Estimated by a model fitted to DFT

When the 1NN complex of substitutional Hf on the Al site with Li at an interstitial site in alpha-Al2O3 (space group R-3c) is calculated with ML-estimated HSE06 (remark: shallow levels aren't counted), the transition level above valence band (+1/0) is 6.17 eV.
When the interstitial Pt atom with charge 0 in MgO (space group Fm-3m) (rock-salt) is calculated with ML-predicted r2SCAN, the migration enthalpy is 0.86 eV.
When As replacing a Ga atom paired with Re substituting for Ga in cubic GaAs is calculated with ML-predicted HSE06 (remark: shallow levels aren't counted), the transition level above valence band (0/-1) is 1.28 eV.
When the +1 state of P_int in CdTe (zinc-blende) is calculated with ML-estimated HSE06, the long-range migration barrier is 0.65 eV.
We ran estimated HSE06 on the nearest-neighbour configuration of the As-on-In substitution and a single Li interstitial in ZB InP (remark: shallow levels aren't counted) and found that its +3/+2 charge-state transition energy above the VBM is 0.22 eV.
When the nearest-neighbour configuration of the Nb_W substitutional defect and Ca on the W sublattice in 2H-WS2 (space group P63/mmc) is calculated with estimated HSE06, the binding energy with pair and constituents neutral is 0.45 eV.
When the Ga-on-Ti substitution with Sn substituting for Ti as its nearest neighbour in rutile TiO2 is calculated with estimated HSE06, the binding energy (positive if they attract) (between neutral defects) is -0.02 eV.
We ran ML-estimated HSE06 on a complex of one Ca atom in place of a host La atom and substitutional Y on the La site at nearest-neighbour separation in hexagonal La2O3 (space group P-3m1) and found that its fixed-charge binding energy for Ca_La(0) + Y_La(0) → Ca_La–Y_La(0) is 0.17 eV.
When a single Mn interstitial in the first coordination shell of Sb occupying one Si site in beta-Si3N4 (space group P63/m) is calculated with ML-predicted HSE06 (remark: shallow levels aren't counted), the position of the -1/-2 level above the VBM is 4.76 eV.
We ran ML-HSE06 on nitrogen at an oxygen site paired with an O_i interstitial in α-quartz SiO2 and found that its binding energy of the neutral pair is 2.02 eV.
When a complex of K occupying one Ga site and one Si atom in place of a host Ga atom at nearest-neighbour separation in wurtzite GaN (space group P63mc) is calculated with ML-estimated HSE06, the complex binding energy, K_Ga(-2) + Si_Ga(+1) → K_Ga–Si_Ga(-1) is 1.21 eV.
We ran ML-estimated r2SCAN on Cd migration by the vacancy mechanism in SiC (space group P63mc) (4H, on C's site, paired with a vacancy of C, charge 0) and found that its migration barrier is 4.63 eV.
When a F interstitial paired with interstitial Li in diamond cubic Si (space group Fd-3m) is calculated with ML-estimated HSE06, the pair binding energy at total charge 0 is 0.89 eV.
When the Be_Zn-Be_i complex in zinc-blende ZnSe (space group F-43m) is calculated with surrogate HSE06 (remark: shallow levels aren't counted), the thermodynamic charge transition level (+2/0) from the valence band is 1.98 eV.
We ran ML-predicted HSE06 on a calcium atom occupying an indium site next to tungsten in place of one indium atom in bixbyite In2O3 (space group Ia-3) and found that its Fermi-level-dependent binding energy at the conduction band's bottom is 1.35 eV.
We ran ML-estimated r2SCAN on Ag migration by the vacancy mechanism in Rh (space group Fm-3m) (fcc, on Rh's site, paired with a vacancy of Rh) and found that its migration barrier is 1.86 eV.
When Si on Ga moving with a neighbouring V_Ga carrying total charge -2 in GaP (space group F-43m) (zinc-blende) is calculated with ML-r2SCAN, the diffusion barrier is 2.5 eV.
When a single Ti atom replacing B and Hf on the B sublattice on neighbouring sites in BN (space group F-43m) is calculated with ML-HSE06 (remark: shallow levels aren't counted), the E(+1/0) − E_VBM is 3.99 eV.
When Mn at a site normally held by Zr and C at an interstitial site on neighbouring sites in monoclinic ZrO2 is calculated with ML-estimated HSE06 (remark: shallow levels aren't counted), the transition level above valence band (+5/+4) is 0.32 eV.
When a single Li atom replacing Hf next to a single Hf vacancy in monoclinic HfO2 (space group P21/c) is calculated with ML-HSE06 (remark: shallow levels aren't counted), the location of ε(-1/-3) above the valence band edge is 1.92 eV.
When Re(W) diffusing via V(W) in W (space group Im-3m) (bcc) is calculated with surrogate r2SCAN, the kinetic barrier to long-range diffusion is 2.09 eV.
When one Ga atom in place of a host B atom paired with O at a site normally held by As at nearest-neighbour distance in zinc-blende BAs is calculated with estimated HSE06, the binding energy (Fermi level at mid-gap) is 1.02 eV.
We ran surrogate r2SCAN on Hf_C–V_C pair carrying total charge -2 in diamond and found that its activation energy for migration is 7.97 eV.
When a nearest-neighbor pair of an extra, interstitial Fe atom and Mn replacing a Ga atom in β-Ga2O3 is calculated with ML-HSE06, the binding energy of the complex formed via Mn_Ga(+1) + Fe_i(+2) → Mn_Ga–Fe_i(+3) is -0.67 eV.